amorphous Ta45Ni41La14 oxide was studied in ML-r2SCAN+rVV10 (remark: a learned potential made the glass), where its formation energy E_f equals -2.80 eV per atom. Within ML-r2SCAN+rVV10, Si–B glass (92 at.% Si and 8 at.% B, mass density 2.244 g cm⁻³) (remark: a learned potential made the glass) is found to have a formation energy E_f of 0.31 eV per atom. Within ML-r2SCAN+rVV10, amorphous Ga52Hf34Al14 oxide (remark: a learned potential made the glass) is found to have a formation energy E_f of -2.79 eV per atom. Al0.66B0.34O1.5 glass was studied in ML-r2SCAN+rVV10 (remark: a learned potential made the glass), where its formation energy E_f equals -2.97 eV per atom. Within ML-r2SCAN+rVV10, La0.76Nb0.12Ba0.12O1.56 glass (remark: a learned potential made the glass) is found to have a formation energy E_f of -3.54 eV per atom. Within ML-r2SCAN+rVV10, Ti0.18Si0.82 glass (mass density 1.997 g cm⁻³) (remark: a learned potential made the glass) is found to have a formation energy E_f of 0.14 eV per atom. hafnium silicon zirconium oxynitride glass (Si/(Hf+Si+Zr) = 0.19, Zr/(Hf+Si+Zr) = 0.12, N/(N+O) = 0.79) was studied in ML-r2SCAN+rVV10 (remark: a learned potential made the glass), where its formation energy E_f equals -2.00 eV per atom. C-H-Si glass (38 at.% H and 6 at.% Si, balance C, mass density 2.972 g cm⁻³) was studied in ML-r2SCAN+rVV10 (remark: a learned potential made the glass), where its formation energy E_f equals 0.34 eV per atom. Within ML-r2SCAN, Mo0.85Ti0.1Y0.05 glass (remark: a learned potential made the glass) is found to have a formation energy E_f of 0.30 eV per atom. Ga0.33As0.39S0.28 glass was studied in ML-r2SCAN+rVV10 (remark: a learned potential made the glass), where its formation energy E_f equals -0.35 eV per atom. Within ML-r2SCAN+rVV10, Al0.72Zr0.18Si0.1O1.64 glass (remark: a learned potential made the glass) is found to have a formation energy E_f of -3.27 eV per atom. germanium boron oxynitride glass (B/(Ge+B) = 0.45, N/(N+O) = 0.13) was studied in ML-r2SCAN+rVV10 (remark: a learned potential made the glass), where its formation energy E_f equals -1.84 eV per atom. Within ML-r2SCAN+rVV10, Hf0.53Zr0.29Ca0.18O1.82 glass (remark: a learned potential made the glass) is found to have a formation energy E_f of -3.67 eV per atom. Within ML-r2SCAN+rVV10, amorphous In76Mn24 oxide (remark: a learned potential made the glass) is found to have a formation energy E_f of -1.89 eV per atom. Within ML-r2SCAN, amorphous Fe75B14Si6P5 (remark: a learned potential made the glass) is found to have a formation energy E_f of -0.04 eV per atom. amorphous Cu88Ti12 oxide was studied in ML-r2SCAN+rVV10 (remark: a learned potential made the glass), where its formation energy E_f equals -1.43 eV per atom. La0.41Ta0.12Sb0.15Se0.32 glass was studied in ML-r2SCAN+rVV10 (remark: a learned potential made the glass), where its formation energy E_f equals -1.33 eV per atom. Zn0.28B0.56C0.16 glass (mass density 1.967 g cm⁻³) was studied in ML-r2SCAN+rVV10 (remark: a learned potential made the glass), where its formation energy E_f equals 0.32 eV per atom. Within ML-r2SCAN+rVV10, amorphous Dy65H16Si15N4 at 2.643 g/cm³ (remark: a learned potential made the glass) is found to have a formation energy E_f of -0.38 eV per atom. Si-H-N glass (14 at.% H and 12 at.% N, balance Si, mass density 2.630 g cm⁻³) was studied in ML-r2SCAN+rVV10 (remark: a learned potential made the glass), where its formation energy E_f equals 0.05 eV per atom. amorphous B52Zr22P18Mo8 was studied in ML-r2SCAN (remark: a learned potential made the glass), where its formation energy E_f equals -0.44 eV per atom. amorphous Al89La11 oxynitride with 64% N was studied in ML-r2SCAN+rVV10 (remark: a learned potential made the glass), where its formation energy E_f equals -2.04 eV per atom. Within ML-r2SCAN, Ni0.82Fe0.15Cu0.03 glass (remark: a learned potential made the glass) is found to have a formation energy E_f of 0.08 eV per atom. amorphous In42Na39C19 oxide was studied in ML-r2SCAN+rVV10 (remark: a learned potential made the glass), where its formation energy E_f equals -1.96 eV per atom.